# Learned estimates of DFT results for known or invented materials (not calculations)

compound & space group & method & estimated VBM–CBM gap [eV] \\
\hline
Al3InCu2S8 & Cm & ML-r2SCAN & 0.00 \\